Surrogate-model predictions

hexagonal La2O3, nearest-neighbour pair of a single Se atom replacing O and the Mn_La substitutional defect
functional: surrogate HSE06
equilibrium binding energy at mid-gap: 1.08 eV

m-HfO2, interstitial Li next to interstitial O
functional: ML-estimated HSE06
binding energy (positive if they attract) (Li_i(+1) + O_i(+1) → Li_i–O_i(+2)): -0.06 eV